The (131) surface of RhNiSe in Fmmm was studied in ML-r²SCAN, where its electron work function equals 4.81 eV.

Within ML-r²SCAN, the Ti host with Ca solute at T = 700 K is found to have a grain boundary segregation free energy of -0.32 eV.

Al replacing Mg (Al_Mg) in ZnCdMg2Se4 in No. 121 (under the most favorable growth conditions for the defect) was studied in ML-r²SCAN+rVV10 with HSE06 band edges (remark: further charges may be stable), where its ΔH_f (E_F = E_VBM + E_g/2) equals -0.46 eV.

Within ML-r²SCAN, Mn9HfLuSi2N6 in No. 123 is found to have a room-temperature resistivity of 66 μΩ·cm.